ML-r²SCAN+rVV10 gives a trigonal BaSb2O6 (10-11)/tetragonal Cu2CdSiTe4 (103) stack (remark: this method failed a lab check) a work of separation of 0.75 J/m². ML-r²SCAN+rVV10 predicts that a pyrite-type PtAs2 (100)/SiC (110) [F-43m] stack (remark: this method failed a lab check) has a work of separation of 2.41 J/m². ML-r²SCAN+rVV10 gives P63/mmc C(0001) on F-43m GaN(110) (remark: this method failed a lab check) a work of separation of 0.37 J/m². ML-r²SCAN+rVV10 gives Fm-3m KF(100) on Fm-3m HfO2(111) (remark: this method failed a lab check) a work of separation of 0.41 J/m². ML-r²SCAN+rVV10 predicts that a trigonal Ag2F (01-11)/rhombohedral Ga2O3 (01-12) stack, coincidence cell 2 (remark: this method failed a lab check) has a work of separation of 1.33 J/m². ML-r²SCAN+rVV10 predicts that Pm-3m MgAg(100) on F-43m CdS(110) (remark: this method failed a lab check) has a work of separation of 1.19 J/m². ML-r²SCAN+rVV10 predicts that a paraelectric BaAl2O4 (0001)/perovskite GdGaO3 (110) stack (remark: this method failed a lab check) has a work of separation of 2.46 J/m². ML-r²SCAN+rVV10 predicts that a WC-type MoP (0001)/orthorhombic LaYO3 (100) stack (remark: this method failed a lab check) has a work of separation of 2.05 J/m².